ML estimates for real and hypothetical materials:

| Formula | Symmetry | Functional | Result |
|---|---|---|---|
| Zr$_{11}$CeO$_{24}$ | Cm | ML-r²SCAN | hole eff. mass 4.1 m₀ |
| YAlCl$_{6}$ | C2 | ML-r²SCAN+U+rVV10 | hole eff. mass 2.66 m₀ |
| CuCd$_{3}$Pa$_{2}$Sc$_{2}$O$_{12}$ | R3 | ML-r²SCAN | hole eff. mass 7.8 m₀ |
| CeBaAsP | F$\bar{4}$3m | ML-r²SCAN+rVV10 | hole eff. mass 1.12 m₀ |
| LiYMgBN3 | P3m1 | ML-r²SCAN | hole eff. mass 1.41 m₀ |
| ZnGeTeO6 | Pnnn | ML-r²SCAN, averaged at 300 K, over all directions | mean hole effective mass m$_{h}$* 3.6 m₀ |
| Rb2CdCaBr6 | R3 | ML-r²SCAN+rVV10 | hole eff. mass 4.3 m₀ |
| K3Lu(PO4)2 | P-3 | ML-r²SCAN | hole eff. mass 10.4 m₀ |
| N$_{14}$H$_{6}$F$_{8}$Si | C2/c | ML-r²SCAN+rVV10 | hole eff. mass 11.7 m₀ |
| TiLa$_{3}$N$_{3}$Se$_{2}$ | P2$_{1}$ | ML-r²SCAN | hole eff. mass 1.35 m₀ |
| POCl$_{3}$ | Pnma | ML-r²SCAN+rVV10 | hole eff. mass 6.1 m₀ |
| SnAlBaH | Pm | ML-r²SCAN | hole eff. mass 0.33 m₀ |
| MnZnBr$_{4}$ | R$\bar{3}$m | ML-r²SCAN+U+rVV10 | hole eff. mass 2.23 m₀ |
| K₈Rb₉Mn₁₄AsBr₄₈ | P-1 | ML-r²SCAN+rVV10 | hole eff. mass 10.3 m₀ |
| YMgAuO3 | P3m1 | ML-r²SCAN+U | hole eff. mass 1.47 m₀ |
| Ba5(BO3)3F | Cm | ML-r²SCAN | hole eff. mass 5.8 m₀ |
| HfCaN$_{2}$ | I$\bar{4}$2d | ML-r²SCAN | hole eff. mass 1.43 m₀ |
| AlSc$_{2}$Se$_{2}$O$_{6}$F$_{5}$ | P2$_{1}$/m | ML-r²SCAN | hole eff. mass 4.8 m₀ |
| Ti3Ga3Fe6O16 | P-1 | ML-r²SCAN+U | hole eff. mass 19.5 m₀ |
| CoBa$_{2}$LiN$_{4}$ | P2$_{1}$ | ML-r²SCAN | hole eff. mass 3.9 m₀ |
| Fe$_{7}$Ca$_{6}$As$_{4}$O$_{25}$ | Cmcm | ML-r²SCAN | hole eff. mass 22.6 m₀ |
| Al$_{3}$DyCl$_{12}$ | P3$_{1}$12 | ML-r²SCAN+rVV10 | hole eff. mass 23.1 m₀ |
| Pb$_{2}$BaBr$_{6}$ | P$\bar{3}$1m | ML-r²SCAN+rVV10 | hole eff. mass 2.19 m₀ |
| Pa$_{2}$KCsB$_{4}$O$_{12}$ | P2/c | ML-r²SCAN | hole eff. mass 3.9 m₀ |